Surrogate-model predictions

{"formula": "P-31m Ta2N(0001) on P6322 BaAl2O4(0001)", "xc": "ML-estimated r2SCAN+rVV10", "remark": "this method failed a lab check: work of separation", "work of separation [J/m²]": 2.73}
{"formula": "Pd(001) in contact with ZrN(110)", "xc": "ML-estimated r2SCAN+rVV10", "remark": "this method has passed no lab check, and failed one on pairs that react", "work of separation [J/m²]": 4.17}
{"formula": "Cmcm TiSi2(001) on P63/mmc Hf2S(10-12)", "xc": "ML-estimated r2SCAN+rVV10", "work of separation [J/m²]": 3.35}
{"formula": "film of Nb3Te(111) [Pm-3n] on DyH2(111) [Fm-3m]", "xc": "ML-estimated r2SCAN+rVV10", "work of separation [J/m²]": 2.23}
{"formula": "film of RbBr(100) [Fm-3m] on CrI3(0001) [R-3]", "xc": "ML-estimated r2SCAN+rVV10", "work of separation [J/m²]": 0.17}
{"formula": "film of K2Se3(010) [Cmc21] on CdO(100) [Fm-3m]", "xc": "ML-estimated r2SCAN+rVV10", "work of separation [J/m²]": 0.62}
{"formula": "Pnna GeAsSe(001) on F-43m ScNiSb(110)", "xc": "ML-estimated r2SCAN+rVV10", "work of separation [J/m²]": 0.93}
{"formula": "Ta(110) in contact with NbC(001)", "xc": "ML-estimated r2SCAN+rVV10", "remark": "this method has passed no lab check, and failed one on pairs that react", "work of separation [J/m²]": 3.94}
{"formula": "film of ZrB12(111) [Fm-3m] on Ir(100) [Fm-3m]", "xc": "ML-estimated r2SCAN+rVV10", "work of separation [J/m²]": 5.69}
{"formula": "film of CdS(0001)A [P63mc] on MoS2(0001) [P63/mmc]", "xc": "ML-estimated r2SCAN+rVV10", "work of separation [J/m²]": 0.28}
{"formula": "F-43m CdS(110) on Pna21 BiInO3(010)", "xc": "ML-estimated r2SCAN+rVV10", "work of separation [J/m²]": 1.2}
{"formula": "P-31m Ta2N(10-10) on R-3c LaCuO3(11-20)", "xc": "ML-estimated r2SCAN+rVV10", "work of separation [J/m²]": 4.98}
{"formula": "film of PdF4(100) [Fdd2] on BaO(100) [Fm-3m]", "xc": "ML-estimated r2SCAN+rVV10", "work of separation [J/m²]": 1.97}
{"formula": "film of Fe(110) [Im-3m] on Nb2AlC(0001) [P63/mmc]", "xc": "ML-estimated r2SCAN+rVV10", "work of separation [J/m²]": 5.18}
{"formula": "film of Zr5Si3(10-10) [P63/mcm] on GaP(100) [F-43m]", "xc": "ML-estimated r2SCAN+rVV10", "remark": "this method failed a lab check: work of separation", "work of separation [J/m²]": 3.11}
{"formula": "film of YB4(001) [P4/mbm] on Cu2ZnSiTe4(110) [I-42m]", "xc": "ML-estimated r2SCAN+rVV10", "remark": "this method failed a lab check: work of separation", "work of separation [J/m²]": 1.91}